# Values estimated by a neural network for known or invented materials

formula, space group, theory, result
calcium strontium tantalum oxide CaSrTa2O7, Immm, ML-r2SCAN meta-GGA, average linear thermal expansivity at T = 300 K 8.6 ppm/°C
cobalt germanide Co13Ge3, P3m1, ML-r2SCAN meta-GGA, average linear thermal expansivity at T = 300 K 13.3 ppm/°C
palladium rhodium silicide PdRh2Si, Pnma, "ML-r2SCAN, quasi-harmonic to first order", mean linear thermal expansion coefficient at 300 K from r2SCAN 9.5 ppm/°C
lithium lanthanum silver oxide LiLa6AgO10, P-3m1, ML-r2SCAN meta-GGA, average linear thermal expansivity at T = 300 K 11.9 ppm/°C
hafnium scandium vanadium carbide Hf3Sc3V2C7, R-3m, ML-r2SCAN meta-GGA, average linear thermal expansivity at T = 300 K 6.2 ppm/°C
hafnium niobium tungsten carbide Hf2NbWC4, R-3m, "ML-r2SCAN, quasi-harmonic to first order", mean linear thermal expansion coefficient at 300 K from r2SCAN 5.9 ppm/°C
cesium lithium iron fluoride Cs2LiFeF6, Fm-3m, "ML-r2SCAN, quasi-harmonic to first order", mean linear thermal expansion coefficient at 300 K from r2SCAN 34.1 ppm/°C
BaSr2Sc2O6, I4/mmm, "ML-r2SCAN, quasi-harmonic to first order", mean linear thermal expansion coefficient at 300 K from r2SCAN 11.7 ppm/°C
lithium beryllium vanadium oxide LiBeVO4, I-4, "ML-r2SCAN, quasi-harmonic to first order", mean linear thermal expansion coefficient at 300 K from r2SCAN 9.6 ppm/°C
F6FeLiNaRb, P2_1/m, "ML-r2SCAN, quasi-harmonic to first order", mean linear thermal expansion coefficient at 300 K from r2SCAN 33.0 ppm/°C
CaFe2O4-type strontium yttrium oxide, -, "ML-r2SCAN, quasi-harmonic to first order", mean linear thermal expansion coefficient at 300 K from r2SCAN 10.4 ppm/°C
zirconium tantalum nitride ZrTa2N3, P-3m1, "ML-r2SCAN, quasi-harmonic to first order", mean linear thermal expansion coefficient at 300 K from r2SCAN 6.8 ppm/°C
Sr5Pt4 intermetallic, Pnma, "ML-r2SCAN, quasi-harmonic to first order", mean linear thermal expansion coefficient at 300 K from r2SCAN 14.4 ppm/°C
platinum technetium oxide Pt2TcO6, P-3, ML-r2SCAN meta-GGA, average linear thermal expansivity at T = 300 K 4.9 ppm/°C
palladium cobalt boride PdCoB2, Pmmn, "ML-r2SCAN, quasi-harmonic to first order", mean linear thermal expansion coefficient at 300 K from r2SCAN 8.3 ppm/°C
Co20Mo3B6, Fm-3m, "ML-r2SCAN, quasi-harmonic to first order", mean linear thermal expansion coefficient at 300 K from r2SCAN 10.0 ppm/°C
BrCMg3, Pm-3m, "ML-r2SCAN, quasi-harmonic to first order", mean linear thermal expansion coefficient at 300 K from r2SCAN 16.8 ppm/°C
Zn3Ni3Sn2Ge, R-3m, "ML-r2SCAN, quasi-harmonic to first order", mean linear thermal expansion coefficient at 300 K from r2SCAN 16.6 ppm/°C
ZnFePS, R3m, "ML-r2SCAN+rVV10, quasi-harmonic to first order", mean linear thermal expansion coefficient at 300 K from r2SCAN 5.7 ppm/°C
Y2MgCu2, Cmmm, "ML-r2SCAN, quasi-harmonic to first order", mean linear thermal expansion coefficient at 300 K from r2SCAN 14.5 ppm/°C
MgNi2Tl intermetallic, Pm, "ML-r2SCAN, quasi-harmonic to first order", mean linear thermal expansion coefficient at 300 K from r2SCAN 18.6 ppm/°C
KLi12Na2O16RbSi4, I4/m, "ML-r2SCAN, quasi-harmonic to first order", mean linear thermal expansion coefficient at 300 K from r2SCAN 18.3 ppm/°C
Ta3Ni10W2 intermetallic, I4/mcm, "ML-r2SCAN, quasi-harmonic to first order", mean linear thermal expansion coefficient at 300 K from r2SCAN 7.9 ppm/°C
Tb7Zn3Fe7Co7Ru, R3m, "ML-r2SCAN, quasi-harmonic to first order", mean linear thermal expansion coefficient at 300 K from r2SCAN 11.3 ppm/°C
thallium strontium oxide TlSrO3, C2/m, "ML-r2SCAN, quasi-harmonic to first order", mean linear thermal expansion coefficient at 300 K from r2SCAN 11.9 ppm/°C
MnFe4GeTe8, R-3m, ML-r2SCAN+rVV10, average linear thermal expansivity at T = 300 K 14.4 ppm/°C
arsenic pentaselenide (As2Se5), Pmmn, ML-r2SCAN+rVV10, average linear thermal expansivity at T = 300 K 20.8 ppm/°C
MnCo3 intermetallic, P6_3/mmc, ML-r2SCAN meta-GGA, average linear thermal expansivity at T = 300 K 14.0 ppm/°C
dysprosium copper germanide Dy2Cu2Ge3, Cmcm, "ML-r2SCAN, quasi-harmonic to first order", mean linear thermal expansion coefficient at 300 K from r2SCAN 13.4 ppm/°C
Zr6Mn3Al3Ir28 intermetallic, R3m, "ML-r2SCAN, quasi-harmonic to first order", mean linear thermal expansion coefficient at 300 K from r2SCAN 7.4 ppm/°C
CoRh4, R-3m, ML-r2SCAN meta-GGA, average linear thermal expansivity at T = 300 K 9.3 ppm/°C
Ag6IrCo intermetallic, P-6m2, "ML-r2SCAN, quasi-harmonic to first order", mean linear thermal expansion coefficient at 300 K from r2SCAN 17.7 ppm/°C